Neural-network predictions for materials that may not exist (not first-principles results):

CaTm6Bi4Pb3S19 (P63), (10-10) surface
functional: an ML model of the study of adsorption in HSE06 (starting from r2SCAN+rVV10's structures)
O adsorption energy (HSE06): 0.85 eV